| Formula | Functional | Remark | Result |
|---|---|---|---|
| NbSe3(001) (P21/m)/Mo(110) (Im-3m) interface | ML-r²SCAN+rVV10 | this method failed a lab check | work of separation per unit area 2.39 J m-2 |
| amorphous Si91Sc9 oxynitride with 22% N | ML-r²SCAN | a learned potential made the glass | formation energy per atom (ΔEf) -2.48 eV per atom |